Neural-network predictions for possibly hypothetical materials (not calculations).

| Crystal | Method | Remark | Result |
|---|---|---|---|
| amorphous As44Mg25Ta19Ti12 oxynitride with 31% N | ML-HSE06 | a learned potential made the glass | predicted band gap including tail states 3.22 eV |
| amorphous Si12Ge13Te75 | ML-HSE06 | a learned potential made the glass | predicted E$_{g}$ (without band tails) 1.38 eV |
| amorphous germanium-silicon-tellurium-selenium (8 at.% Ge, 52 at.% Si, 14 at.% Te and 26 at.% Se) | ML-r²SCAN+D3 | a learned potential made the glass | predicted E$_{g}$ (without band tails) 1.51 eV |
| amorphous Al$_{21.1}$Si$_{17.4}$Sr$_{2.9}$O$_{36.9}$N$_{21.7}$ | ML-r2SCAN | a learned potential made the glass | predicted band gap including tail states 3.32 eV |
| amorphous Y63Si32Ti5 oxynitride with 39% N | ML-r2SCAN | a learned potential made the glass | predicted band gap including tail states 2.82 eV |
| amorphous germanium-silicon-tellurium-sulfur (14 at.% Ge, 19 at.% Si, 34 at.% Te and 33 at.% S) | ML-HSE06 | a learned potential made the glass | predicted E$_{g}$ (without band tails) 1.95 eV |
| amorphous Sr55Si38Ta7 oxynitride with 20% N | ML-r2SCAN | a learned potential made the glass | predicted band gap including tail states 3.10 eV |
| amorphous gallium-silicon-selenium (21 at.% Ga, 14 at.% Si and 65 at.% Se) | ML-r²SCAN+D3 | a learned potential made the glass | predicted E$_{g}$ (without band tails) 1.96 eV |
| amorphous Ge56Al41Sr3 oxide | ML-HSE06 | a learned potential made the glass | predicted band gap including tail states 4.75 eV |
| amorphous Ta$_{14.8}$Ge$_{13}$Al$_{7.4}$O$_{46}$N$_{18.8}$ | ML-HSE06 | a learned potential made the glass | predicted band gap including tail states 3.52 eV |
| amorphous Si53Ta44La3 oxide | ML-r2SCAN | a learned potential made the glass | predicted band gap including tail states 3.98 eV |
| amorphous Sr$_{25.5}$Si$_{13.2}$Sc$_{3.8}$O$_{57.5}$ | ML-r2SCAN | a learned potential made the glass | predicted band gap including tail states 3.90 eV |
| amorphous Mg$_{14.9}$Ta$_{13.7}$Si$_{8.6}$Ti$_{2}$O$_{42}$N$_{18.9}$ | ML-HSE06 | a learned potential made the glass | predicted band gap including tail states 3.55 eV |
| amorphous arsenic-tellurium (33 at.% As and 67 at.% Te) | ML-r²SCAN+D3 | a learned potential made the glass | predicted E$_{g}$ (without band tails) 0.94 eV |
| amorphous gallium-germanium-silicon-sulfur (12 at.% Ga, 21 at.% Ge, 17 at.% Si and 50 at.% S) | ML-r²SCAN+D3 | a learned potential made the glass | predicted E$_{g}$ (without band tails) 1.82 eV |
| amorphous Si$_{31.3}$Sc$_{7.3}$O$_{36.8}$N$_{24.5}$ | ML-HSE06 | a learned potential made the glass | predicted band gap including tail states 4.19 eV |
| amorphous germanium-arsenic-sulfur (42 at.% Ge, 10 at.% As and 48 at.% S) | ML-r²SCAN+D3 | a learned potential made the glass | predicted E$_{g}$ (without band tails) 1.68 eV |
| amorphous germanium-selenium (14 at.% Ge and 86 at.% Se) | ML-r²SCAN+D3 | a learned potential made the glass | predicted E$_{g}$ (without band tails) 1.72 eV |
| amorphous Ge81La12Ti7 oxynitride with 33% N | ML-HSE06 | a learned potential made the glass | predicted band gap including tail states 3.51 eV |
| amorphous La49As47Zr4 oxide | ML-r2SCAN | a learned potential made the glass | predicted band gap including tail states 3.88 eV |
| amorphous Si$_{26.3}$Ti$_{10.7}$O$_{40.9}$N$_{22}$ | ML-HSE06 | a learned potential made the glass | predicted band gap including tail states 3.00 eV |
| amorphous GeSi$_{3}$Se$_{6}$ | ML-r²SCAN+D3 | a learned potential made the glass | predicted E$_{g}$ (without band tails) 2.11 eV |
| amorphous Al$_{16.3}$Sr$_{13.8}$Si$_{10.6}$O$_{59.3}$ | ML-HSE06 | a learned potential made the glass | predicted band gap including tail states 5.17 eV |
| amorphous Si$_{22.4}$Ta$_{6.6}$Y$_{3.9}$O$_{67.1}$ | ML-r2SCAN | a learned potential made the glass | predicted band gap including tail states 4.09 eV |
| amorphous arsenic-selenium-sulfur (32 at.% As, 15 at.% Se and 53 at.% S) | ML-r²SCAN+D3 | a learned potential made the glass | predicted E$_{g}$ (without band tails) 2.00 eV |
| amorphous Si73Ta27 oxynitride with 34% N | ML-HSE06 | a learned potential made the glass | predicted band gap including tail states 3.30 eV |
| amorphous Si$_{16.4}$Ta$_{13.5}$La$_{5.7}$O$_{43.2}$N$_{21.3}$ | ML-r2SCAN | a learned potential made the glass | predicted band gap including tail states 2.69 eV |
| amorphous Si72Y28 oxynitride with 27% N | ML-r2SCAN | a learned potential made the glass | predicted band gap including tail states 3.70 eV |
| amorphous Sb16Ge8Ga5Se71 | ML-r²SCAN+D3 | a learned potential made the glass | predicted E$_{g}$ (without band tails) 1.37 eV |
| amorphous silicon-arsenic-tellurium (12 at.% Si, 11 at.% As and 77 at.% Te) | ML-r²SCAN+D3 | a learned potential made the glass | predicted E$_{g}$ (without band tails) 1.03 eV |
| amorphous germanium-tellurium-sulfur (36 at.% Ge, 26 at.% Te and 38 at.% S) | ML-HSE06 | a learned potential made the glass | predicted E$_{g}$ (without band tails) 1.82 eV |
| amorphous P24Ge29S47 | ML-HSE06 | a learned potential made the glass | predicted E$_{g}$ (without band tails) 2.33 eV |